# Output of a DFT surrogate for known or invented materials

an ML model of a dielectric-dependent hybrid+SOC run on LaGa₀.₂₅Sc₀.₇₅O₃/PbSn₀.₅Ti₀.₅O₃, strained to KTaO₃ (001) (remark: this method failed a lab check) finished: electron barrier from the first layer into the second = -2.39 eV